Surrogate-model predictions for real and hypothetical materials.

We ran ML-HSE06 hybrid DFT on Ti16.6Si13.6La3.7O66 glass (remark: a learned potential made the glass) and found that its predicted band gap including tail states is 4.43 eV.

When AsSbTe glass (atomic ratio As:Sb:Te = 8:27:65) is calculated with ML-HSE06 hybrid DFT (remark: a learned potential made the glass), the predicted band gap Eg excluding band-tail states is 1.16 eV.

When AsSeS glass (atomic ratio As:Se:S = 18:60:22) is calculated with ML-r²SCAN+D3 (remark: a learned potential made the glass), the predicted band gap Eg excluding band-tail states is 1.73 eV.

When Si–Al–Ta–O–N glass (20.5 at.% Si, 11 at.% Al, 5.1 at.% Ta, 50.1 at.% O and 13.3 at.% N) is calculated with ML-r2SCAN meta-GGA (remark: a learned potential made the glass), the predicted band gap including tail states is 2.94 eV.

We ran ML-r2SCAN meta-GGA on amorphous Si56Al38Sr6 oxide (remark: a learned potential made the glass) and found that its predicted band gap including tail states is 4.55 eV.

When Al22.1Si13.1La2.2O62.6 glass is calculated with ML-HSE06 hybrid DFT (remark: a learned potential made the glass), the predicted band gap including tail states is 5.53 eV.

When amorphous Sb34Se27Si11S28 is calculated with ML-r²SCAN+D3 (remark: a learned potential made the glass), the predicted band gap Eg excluding band-tail states is 1.70 eV.

When AsPS glass (atomic ratio As:P:S = 26:54:20) is calculated with ML-HSE06 hybrid DFT (remark: a learned potential made the glass), the predicted band gap Eg excluding band-tail states is 2.06 eV.

When Si–Ta–Al–O–N glass (20.6 at.% Si, 8.4 at.% Ta, 4.7 at.% Al, 60.3 at.% O and 6 at.% N) is calculated with ML-HSE06 hybrid DFT (remark: a learned potential made the glass), the predicted band gap including tail states is 4.13 eV.

When amorphous La54As38Ti8 oxide is calculated with ML-r2SCAN meta-GGA (remark: a learned potential made the glass), the predicted band gap including tail states is 3.76 eV.

When amorphous Ge68Sb15Te17 is calculated with ML-HSE06 hybrid DFT (remark: a learned potential made the glass), the predicted band gap Eg excluding band-tail states is 1.31 eV.

We ran ML-HSE06 hybrid DFT on amorphous As90Al10 oxide (remark: a learned potential made the glass) and found that its predicted band gap including tail states is 4.45 eV.

We ran ML-r2SCAN meta-GGA on Al16Si13.4Y7.8O62.7 glass (remark: a learned potential made the glass) and found that its predicted band gap including tail states is 4.52 eV.

When Y26Si11.7O62.3 glass is calculated with ML-HSE06 hybrid DFT (remark: a learned potential made the glass), the predicted band gap including tail states is 5.40 eV.

When amorphous Ga43Si11Te46 is calculated with ML-r²SCAN+D3 (remark: a learned potential made the glass), the predicted band gap Eg excluding band-tail states is 1.41 eV.

When GaAsSbSe glass (atomic ratio Ga:As:Sb:Se = 11:36:5:48) is calculated with ML-r²SCAN+D3 (remark: a learned potential made the glass), the predicted band gap Eg excluding band-tail states is 1.54 eV.

We ran ML-r²SCAN+D3 on GeAsTeSe glass (atomic ratio Ge:As:Te:Se = 14:24:37:25) (remark: a learned potential made the glass) and found that its predicted band gap Eg excluding band-tail states is 1.22 eV.

When Si22.1La7.8Y5.7O64.4 glass is calculated with ML-r2SCAN meta-GGA (remark: a learned potential made the glass), the predicted band gap including tail states is 4.59 eV.

When GaAsSe glass (atomic ratio Ga:As:Se = 10:47:43) is calculated with ML-HSE06 hybrid DFT (remark: a learned potential made the glass), the predicted band gap Eg excluding band-tail states is 1.94 eV.

We ran ML-r2SCAN meta-GGA on amorphous Si76La24 oxynitride with 35% N (remark: a learned potential made the glass) and found that its predicted band gap including tail states is 3.32 eV.

We ran ML-r²SCAN+D3 on GeAsS glass (atomic ratio Ge:As:S = 17:24:59) (remark: a learned potential made the glass) and found that its predicted band gap Eg excluding band-tail states is 2.21 eV.

We ran ML-r2SCAN meta-GGA on Si–Ta–Sc–O–N glass (31.1 at.% Si, 2.5 at.% Ta, 1.8 at.% Sc, 51.7 at.% O and 12.9 at.% N) (remark: a learned potential made the glass) and found that its predicted band gap including tail states is 3.02 eV.

We ran ML-r2SCAN meta-GGA on amorphous Se77Al23 oxide (remark: a learned potential made the glass) and found that its predicted band gap including tail states is 3.24 eV.

We ran ML-r2SCAN meta-GGA on Y14.1Si13Al6.2Ta2.9O63.8 glass (remark: a learned potential made the glass) and found that its predicted band gap including tail states is 4.36 eV.

When Ge–Sr–Al–O–N glass (19.2 at.% Ge, 11.4 at.% Sr, 10.2 at.% Al, 47.3 at.% O and 11.8 at.% N) is calculated with ML-r2SCAN meta-GGA (remark: a learned potential made the glass), the predicted band gap including tail states is 3.02 eV.

When amorphous Te29Ga31Se40 is calculated with ML-HSE06 hybrid DFT (remark: a learned potential made the glass), the predicted band gap Eg excluding band-tail states is 1.88 eV.

When Ta–Si–Y–O–N glass (19 at.% Ta, 10.3 at.% Si, 4 at.% Y, 51.3 at.% O and 15.3 at.% N) is calculated with ML-HSE06 hybrid DFT (remark: a learned potential made the glass), the predicted band gap including tail states is 3.63 eV.

We ran ML-r2SCAN meta-GGA on amorphous Ta76Y24 oxide (remark: a learned potential made the glass) and found that its predicted band gap including tail states is 3.72 eV.

We ran ML-HSE06 hybrid DFT on GaSiSbTe glass (atomic ratio Ga:Si:Sb:Te = 11:38:32:19) (remark: a learned potential made the glass) and found that its predicted band gap Eg excluding band-tail states is 1.45 eV.

We ran ML-r²SCAN+D3 on AsTeSe glass (atomic ratio As:Te:Se = 23:18:59) (remark: a learned potential made the glass) and found that its predicted band gap Eg excluding band-tail states is 1.36 eV.

We ran ML-r²SCAN+D3 on AsTeSe glass (atomic ratio As:Te:Se = 27:64:9) (remark: a learned potential made the glass) and found that its predicted band gap Eg excluding band-tail states is 0.99 eV.

We ran ML-r²SCAN+D3 on GaSiTeSe glass (atomic ratio Ga:Si:Te:Se = 21:31:37:11) (remark: a learned potential made the glass) and found that its predicted band gap Eg excluding band-tail states is 1.48 eV.